Estimates from a network trained on simulations for known or invented materials

| formula | symmetry | functional | vibrational free energy (100 K) [meV/atom] |
|---|---|---|---|
| ThGeS3 | Pnma, No. 62 | ML-r2SCAN+rVV10 | 28 |
| CdGa4As4Se | R3m, No. 160 | ML-r²SCAN | 26 |
| BiY3S6 | P-1 | ML-r²SCAN | 30 |
| Sc(HfO3)(OH) | P2_12_12_1, No. 19 | ML-r²SCAN | 103 |
| Sb15As2P3O35 | C2 | ML-r²SCAN | 65 |
| InGdN2 | R-3m, No. 166 | ML-r2SCAN+rVV10 | 48 |
| SrSnP2Se8 | P-3, No. 147 | ML-r2SCAN+rVV10 | 22 |
| sodalite-type Cd4Al6O12Te | - | ML-r²SCAN | 72 |
| NiFe2F6 | P4_2/mnm, No. 136 | ML-r2SCAN+U | 48 |
| Li2CdGeTe2S2 | C2, No. 5 | ML-r²SCAN | 30 |
| Ag2GaScS4 | Pmn2_1, No. 31 | ML-r²SCAN | 28 |
| Ba7Ca2Mn5O20 | Amm2, No. 38 | ML-r2SCAN+U | 55 |
| KGeTaO5 | C2/c, No. 15 | ML-r²SCAN | 65 |
| Au2BaSe3 | Cc, No. 9 | ML-r2SCAN+rVV10 | 9 |
| K4VO4(OH) | Pnma | ML-r²SCAN | 71 |
| Sr9Ni3Sn2Pt3O22 | P2 | ML-r²SCAN | 54 |
| La2YCuS5 | P2, No. 3 | ML-r²SCAN | 29 |
| BaSc2S4 | Cmcm | ML-r2SCAN+rVV10 | 34 |
| Bi2Cu2O5 | Iba2 | ML-r2SCAN+rVV10 | 50 |
| Sr2YGaTe5 | C2, No. 5 | ML-r²SCAN | 10 |
| Tl2PtTe3O12 | R-3m, No. 166 | ML-r²SCAN | 64 |
| BaHAsO4·H2O | Pbca, No. 61 | ML-r²SCAN | 134 |
| TiZn4Si3 | P4/mmm, No. 123 | ML-r²SCAN | 32 |
| BiSbTe3 | P2/m | ML-r2SCAN+rVV10 | 4 |
| NaEu2OsO6 | P2_1/c, No. 14 | ML-r²SCAN | 55 |
| MnAuGe3 | C2/m, No. 12 | ML-r²SCAN | 19 |
| Co3N (tricobalt nitride) | P-4m2, No. 115 | ML-r²SCAN | 50 |
| K6Na2LiAl3As6 | P-1, No. 2 | ML-r2SCAN+rVV10 | 24 |
| RuIrO5 | Cmc21 | ML-r²SCAN | 74 |
| Ca2Cr2O7 | C2/m, No. 12 | ML-r2SCAN+U | 66 |
| Gd8Ga7AlO24 | P-1, No. 2 | ML-r²SCAN | 61 |
| KMgH3 (potassium magnesium hydride) | P6_3/mmc, No. 194 | ML-r²SCAN | 111 |